At the ML-DD-r²SCANH with spin-orbit coupling level, CaCdSbH (P4/nmm, #129) shows an excess of the least direct gap over the band gap by DD-r2SCANH of 0.223 eV.
At the ML-DD-r²SCANH level, the cobalt tin arsenide CoSn3As3 (P21, #4) shows an excess of the least direct gap over the band gap by DD-r2SCANH of 0.163 eV.
At the ML-DD-r²SCANH with spin-orbit coupling level, InY(PO4)2 (C2/m, #12) shows an excess of the least direct gap over the band gap by DD-r2SCANH of 0.207 eV.
At the ML-DD-r²SCANH with spin-orbit coupling level, the zinc indium gallium selenide Zn2In2Ga4Se11 (Pmm2, #25) shows an excess of the least direct gap over the band gap by DD-r2SCANH of 0.000 eV.